# Properties predicted by machine learning for possibly hypothetical materials (not calculations)

[ML-r2SCAN with HSE06 band edges] SiS₂ (space group I4̄2d), substitutional Al on the Si site, in the growth environment that most promotes this defect (remark: further charges may be stable): energy of defect formation with the Fermi level at the gap centre = -0.01 eV
[ML-HSE06 hybrid DFT] Mo₃ZnN₆ (space group R3m): electronic contribution to the dielectric constant = 13.3
[ML-r2SCAN+rVV10] monolayer MoTe2 on Td-WTe2: unrelaxed work of separation W_sep = 0.29 J/m^2
[ML-r2SCAN meta-GGA] melt-quenched amorphous Si₁₅.₉Zr₁₁.₄Ti₃.₈Ba₃.₄O₆₅.₅ (remark: a learned potential made the glass): total dielectric constant (electronic + ionic) = 10.9
[ML-HSE06 hybrid DFT] (001)-oriented BrOF₃ surface (space group P2₁2₁2₁), from the bulk band edges: valence band maximum below the vacuum level = 9.80 eV
[an ML model of the study of a defect (r2SCAN, against HSE06's band edges)] Mg₄Yb₄RbCs₇As₈ (space group P4̄m2), Cu interstitial (remark: further charges may be stable): defect formation energy E_f (E_F at midgap, most favorable chemical potentials) = 1.19 eV
[ML-HSE06 hybrid DFT] AlGaAg₂Te₄ (space group I4̄), substitutional Mg on the Ga site (remark: further charges may be stable): acceptor ionization energy (0/1−) = 0.03 eV
[ML-HSE06 hybrid DFT] Pt₂NaSe₃ (space group P6₃mc): electronic contribution to the dielectric constant = 9.5